Surrogate-model predictions

ML-estimated r2SCAN run on orthorhombic Si2N2O, diffusing Te interstitials in charge state +2 finished: hopping barrier for long-range diffusion = 1.01 eV
ML-predicted HSE06 run on Cu2O (space group Pn-3m), F substituting for O immediately neighbouring an extra Na atom between lattice sites finished: complex binding energy with E_F at the conduction band's bottom = 0.79 eV